Estimates, from a fitted model

Columns: ML-estimated ε_0; ML-estimated bandgap [eV]; ML-estimated indentation hardness [GPa]
Ba₂MnLa₂O₇, 26.4 2.19 6.2
Gd₄Zn₆Si₇O₂₆, 10.0 5.64 7.4
CeTiNbO₆, 38.4 2.31 7.7
K4Zn2GeTe4S2, 8.8 1.91 1.57
BeAlCO₄(OH), 5.9 7.48 7.2
Rb₃FeSe₄O₁₅, 7.4 2.66 2.39
KPS₂O₈, 6.2 7.44 2.51
trichloroamine, 3.88 3.74 0.53
tetragonal Na₂PtBr₄ (#123), 6.3 1.85 0.71
Na₂MnO₂, 10.4 2.74 2.78
Bi₀.₃Ho₀.₇VO₄, 20.0 2.85 6.0
SrP2Ag2O7 (P21/c), 9.2 3.63 3.16
Ca1.2Ba0.8YbNbCe0.018O6.04, 30.8 3.87 8.3
cadmium metatantalate, 35.7 3.92 7.4
TaClO₂, 29.8 3.74 4.77
Ba3Pr4Eu6Zr3O24, 28.6 3.15 8.0
HfSeO, 17.5 2.48 6.2
monoclinic Ca₄YB₃Se₁₀ (#8), 11.6 2.44 2.81
YScSe3, 20.2 1.41 2.65
PrNbCu₀.₀₀₇Rh₀.₀₀₀₄V₀.₀₀₅₆O₄.₀₂₂, 20.0 4.27 5.7
FeCoTiO₅, 19.0 1.64 8.7
Y₂MnMgO₆, 16.8 2.47 10.9
PrBa₄B₃O₁₀, 12.3 5.21 4.94
PbSn0.41Ti0.59O3, 720 3.33 4.08
Na₁₅SnGe₂As₉, 13.0 1.13 2.34
Sm₂MnZnO₆, 20.8 2.15 9.6
K4V2TeO6, 8.6 2.01 2.82
CaAgF₃, 9.7 5.13 1.49
trigonal Sr₄CaNb₄O₁₅ (#164), 47.6 3.99 7.3
Sr₅V₂Nb₂O₁₅, 17.0 3.26 5.2
Ca5Nb4O15 (P-3m1), 44.3 4.06 6.6
Sr₅Ta₂V₂O₁₅, 19.3 3.36 6.2